Estimated by a model fitted to DFT

Calculations on Be at the Zr position complexed with Ti at the Hf position in ordered Hf$_{0.5}$Zr$_{0.5}$O$_2$ [Pc] (ordered alloy) with surrogate hybrid DFT (HSE06) (remark: shallow levels aren't counted) yield a transition level above valence band (+2/+1) of 0.54 eV. With ML-estimated hybrid DFT (HSE06), we obtain for Mg at the Al position complexed with Co at an interstitial site in wurtzite AlN [P6$_3$mc] (remark: shallow levels aren't counted) a transition level above valence band (0/-1) of 5.11 eV. Calculations on F at the O position complexed with I at the O position in m-HfO$_2$ with ML-hybrid DFT (HSE06) (remark: shallow levels aren't counted) yield a transition level above valence band (+4/+2) of 0.89 eV. With ML-predicted hybrid DFT (HSE06), we obtain for As on Si's site next to S on Si's site in 4H-SiC [P63mc] (remark: shallow levels aren't counted) a transition level above valence band (+2/+1) of 1.68 eV.